Learned estimates of DFT results for materials that may not exist (not first-principles results):

Task: estimate the ML-r2SCAN result for GaGeCN (P3m1).
Answer: predicted band gap 2.2 eV

Q: What does ML-r2SCAN give for Ag₂MgSe₂O₆ (C2/m, monoclinic)?
A: The predicted band gap is 2.5 eV.